These calculated values have been blurred a little, so none is exact.

Density functional theory with approximate hybrid DFT (HSE06) puts the binding energy (positive if they attract) (between neutral defects) for Sc on Zr's site next to Sc on Zr's site in monoclinic ZrO2 (P21/c) at about 1.3 eV.
The approximate hybrid DFT (HSE06) result for the binding energy (positive if they attract) (between neutral defects) of a Zn_Ga-Ca_Ga pair in monoclinic gallium oxide is 0.54 eV.
According to approximate hybrid DFT (HSE06), the binding energy (positive if they attract) (between neutral defects) for a Si_Zn-Li_Zn pair in B4 zinc oxide (remark: a level of Li_Zn(0) may be missing; Li_Zn probably holds its hole too weakly here) equals 3.99 eV.
Checked the approximate hybrid DFT (HSE06) binding energy (positive if they attract) (between neutral defects) for an Y_Ti-Al_Ti pair in anatase (titanium dioxide) and got about 0.90 eV.
The value we adopt for the approximate hybrid DFT (HSE06) binding energy (positive if they attract) (between neutral defects) of a F_O-Al_Hf pair in hafnium oxide (Pca2_1) is 5.42 eV.
In the case of a N_O-Hf_Al pair in θ-alumina (C2/m), the binding energy (positive if they attract) (between neutral defects) from approximate hybrid DFT (HSE06) is about 4.15 eV.
Using approximate hybrid DFT (HSE06), we find that the binding energy (positive if they attract) (between neutral defects) for Ta on Hf's site next to interstitial H in monoclinic HfO2 (P21/c) is 2.47 eV.
We consider N on O's site next to Ti on Zr's site in monoclinic ZrO2 (P21/c), for which the approximate hybrid DFT (HSE06) binding energy (positive if they attract) (between neutral defects) is 0.0 eV.
In this work, the binding energy (positive if they attract) (between neutral defects) for an Y_Zr-F_O pair in zircon-type ZrSiO4 at the approximate hybrid DFT (HSE06) level is 5.61 eV.
Checked the approximate hybrid DFT (HSE06) binding energy (positive if they attract) (between neutral defects) for a P_Ge-B_Ge pair in zinc blende Si0.5Ge0.5 (compositionally ordered alloy) and got about 1.91 eV.
Using approximate hybrid DFT (HSE06), we find that the binding energy (positive if they attract) (between neutral defects) for an O_C-Al_Si pair in 4H-silicon carbide is 3.63 eV.
